Estimates for ideal, clean interfaces

| Formula | Theory | Remark | Work of separation [J/m^2] |
|---|---|---|---|
| scandium (0001) on top of yttrium orthovanadate (110) (zircon structure) | surrogate r2SCAN+rVV10 | this method failed a lab check: a work of adhesion's change between two substrates | 2.49 |
| Fd-3m LaNi2(100) on P6/mmm LaCu2(10-11) | surrogate r2SCAN+rVV10 | - | 2.45 |
| Gd₂BiO₂ (101)/ScPt₃ (110) | surrogate r2SCAN+rVV10 | - | 2.28 |
| yttrium (0001) on top of sodium chloride (001) (rock salt structure) | surrogate r2SCAN+rVV10 | this method failed a lab check: a work of adhesion's change between two substrates | 0.43 |
| trinickel phosphide (110)/NaScO₂ (10-14) | surrogate r2SCAN+rVV10 | this method failed a lab check: work of separation | 0.85 |
| tantalum nitride (10-10) [P-62m]/chromia (0001) | surrogate r2SCAN+rVV10 | this method failed a lab check: work of separation | 3.39 |
| P63/mmc Pr(0001) on R-3c Al2O3(0001) | surrogate r2SCAN+rVV10 | this method failed a lab check: work of separation | 1.93 |
| P6/mmm HfB2(10-11) on F-43m AlSb(110) | surrogate r2SCAN+rVV10 | this method failed a lab check: work of separation | 1.77 |